Wherever a method is named below, the value is a machine-learned estimate of what it would give, not a calculation or measurement. Some random noise has been added.

This section concerns scandium at an interstitial site placed at the W5Si3 (W5Si3 type)-on-Si(111) interface (remark: an idealized interface), whose interface segregation energy (referenced to the dopant inside the semiconductor, negative if the best interface site attracts it) in ML-r2SCAN is about -1.6 eV.
Evaluating the solute segregation energy (energy with the dopant at its preferred interface site less that with it in the semiconductor) for one cobalt atom in an interstitial position at the plane of contact between Fe and Ge(110) (remark: an idealized interface) with ML-r2SCAN gives -2.3 eV.
Property: segregation energy per dopant atom; system: an interstitial fluorine atom at the buried interface of Al2O3-covered Si3Ge(001) (remark: an idealized interface; a learned potential made the glass); ML-r2SCAN value: -2.3 eV.
ML-r2SCAN puts the energy of segregation (dopant at the optimal interface site minus dopant in the semiconductor) for one selenium atom in place of a host Si atom at the interface that Si(100) forms with CaO (remark: an idealized interface; a learned potential made the glass) at -0.68 eV.
Estimated segregation energy for an extra gold atom between lattice sites at the buried interface of Hf2Cu (relaxed from COD 1524980)-covered Si(100) (remark: an idealized interface) (ML-r2SCAN): -3.6 eV.
Note that the ML-r2SCAN best-site segregation energy for one carbon atom in place of a host Ge atom in the interfacial region of WSi2/Ge(110) (remark: an idealized interface) is -1.05 eV.
